Machine-learning estimates, not calculations

orthorhombic Nb2B3(111)/tetragonal MoSi2(001) interface / ML-estimated r²SCAN+rVV10 / interface separation energy 3.39 J m-2
hexagonal SrAgP(10-12)/cubic BaF2(111) interface / ML-estimated r²SCAN+rVV10 / interface separation energy 0.71 J m-2